# ML estimates for known or invented materials (not simulated directly)

Crystal  Symmetry  System  Theory  Remark  Result
tetragonal tin monoxide (001)/2H delafossite silver aluminate (10$\bar{1}$0) stack  -  -  ML-r2SCAN+rVV10 with HSE06 band edges  -  valence band step from AgAlO$_2$ to SnO 1.8 eV
amorphous Hf–La–Ta–O (29.9 at.% Hf, 2.7 at.% La, 1 at.% Ta and 66.4 at.% O)  -  -  ML-DFT (r2SCAN)  a learned potential made the glass  static relative permittivity ε$_r$ 20
Nb2MoCN2(112)  Pmm2, No. 25  -  an ML model of the study of adsorption in HSE06+D4 (starting from r2SCAN's structures)  -  E$_{ads}$(H) from HSE06+D4 -1.2 eV
LaVB$_2$Mo$_2$  Amm2, no. 38  -  ML-DFT (r2SCAN)  -  ω$_p$ 3.1 eV
amorphous AlZrSe (atomic ratio Al:Zr:Se = 35:34:31)  -  -  ML-r2SCAN+rVV10  a learned potential made the glass  ΔE$_{form}$ -0.8 eV atom⁻¹
Li$_{10}$Mg$_4$O$_9$  P4$_2$/nmc, no. 137  -  ML-DFT (r2SCAN)  -  ε$_{inf}$ 2.8
amorphous Hf–Zr–B–O (25.3 at.% Hf, 5.7 at.% Zr, 2.7 at.% B and 66.2 at.% O)  -  -  ML-r2SCAN+rVV10  a learned potential made the glass  Young modulus 144 GPa
MgIn2GeIrO9  P-3m1  -  ML-DFT (r2SCAN)  -  r2SCAN-calculated ε$_{inf}$ 7.6
Al$_{0.625}$Ga$_{0.375}$Sb–In$_{0.875}$Al$_{0.125}$As heterointerface on a (001) GaSb substrate  -  -  ML-HSE06 with spin–orbit coupling  this method failed a lab check  valence band step from In$_{0.875}$Al$_{0.125}$As to Al$_{0.625}$Ga$_{0.375}$Sb 0.4 eV
Sr$_2$Ga$_8$FeCuSO$_{13}$  P2$_1$/c, no. 14  -  ML-r2SCAN and PBEsol+U  -  ε$_{inf}$ 4.5
ScLiW$_2$O$_8$  P$\bar{1}$, no. 2  -  ML-hybrid DFT (HSE06)  -  estimated bandgap 4.9 eV
Ca$_2$Cu$_2$Te$_5$  Cmcm, no. 63  (110) facet  ML-DFT (r2SCAN)  -  vacuum work function 4.9 eV
amorphous BN:H (66 at.% B, 27 at.% N and 7 at.% H, 3.420 g/cm3)  -  -  ML-r2SCAN+rVV10  a learned potential made the glass  Young modulus 696 GPa
orthorhombic lanthanum gallate (110)/rhombohedral sodium nitrate (0001) stack  -  -  ML-r2SCAN+rVV10 with HSE06 band edges  -  valence band step from NaNO$_3$ to LaGaO$_3$ 1.1 eV
ZnBe$_2$Se$_3$  Cc, no. 9  N$_\text{Se}$  ML-hybrid DFT (HSE06)  further charges may be stable  E(0/1-) - E$_{VBM}$ 0.1 eV
Co$_3$ZrRu$_4$  R$\bar{3}$m, no. 166  -  ML-DFT (r2SCAN)  -  formation energy from the elements 0.0 eV atom⁻¹
BaCa$_2$N$_6$  P6/mmm, no. 191  -  ML-DFT-LDA  -  G 35 GPa
Rh2Ge on Ga2AsP(001)  -  -  ML-DFT (r2SCAN)  -  interface energy E$_{int}$ 0.7 J/m2
crystalline Ru$_3$Pt/amorphous alumina  -  -  ML-DFT (r2SCAN)  a learned potential made the glass; this method failed a lab check  effective work function (EWF) 5.1 eV
sodium antimonate–lead metastannate heterointerface on a (001) KTaO$_3$ substrate  -  -  an ML model of a dielectric-dependent hybrid with spin–orbit coupling  this method failed a lab check  valence band step from PbSnO$_3$ to NaSbO$_3$ -1.1 eV
Ru$_4$Cu$_3$Si  I4/mmm, no. 139  (103) facet  ML-RPBE  -  ΔE_H (RPBE) -0.5 eV
AgGe$_2$AsS$_6$  C2/c, no. 15  As$_\text{Ge}$  ML-hybrid DFT (HSE06)  further charges may be stable  E(1+/0) - E$_{VBM}$ 1.1 eV
Sr3Cu2In7  R-3m  -  ML-DFT (r2SCAN)  -  estimated bandgap 0.0 eV
CaZrCu glass (atomic ratio Ca:Zr:Cu = 78:15:7)  -  -  ML-DFT (r2SCAN)  a learned potential made the glass  volumetric mass density 2.2 g/cm3
bixbyite-type indium oxide (110) with a nickel(111) overlayer  -  -  ML-r2SCAN+rVV10  this method failed a lab check  reversible work per unit area to separate the interface into two free surfaces 2.0 J/m2
PbAs$_2$S$_4$  P1, no. 1  -  ML-r2SCAN+rVV10  -  conduction-band effective mass 0.7 m₀
cubic YMg(110) on tetragonal AlGaAs$_2$(100) [zincblende (110)]  -  -  ML-r2SCAN+rVV10 with HSE06 band edges  this method failed a lab check  Φ$_{Bn}$ 0.7 eV
MgAsSe3  R-3  at 300 K  ML-r2SCAN+rVV10  -  isotope-pure lattice thermal conductivity (LTC) 4 W m⁻¹ K⁻¹
trigonal titanium diselenide (0001)/orthorhombic molybdenum trioxide (100) interface  -  -  ML-r2SCAN+rVV10  this method failed a lab check  work per unit area to separate the interface into two free surfaces 0.2 J/m2
PbTcS$_3$  Pnma, no. 62  -  ML-DFT (PBEsol)  -  bulk modulus 54 GPa
Ti$_3$Mo  I4/mmm, no. 139  -  ML-DFT (r2SCAN)  -  electron-phonon resistivity at 300 K 73 μΩ·cm
Na3AgSb4Se12  Cmcm  -  ML-r2SCANh  without LO-TO splitting  top zone-centre optical mode 250 cm-1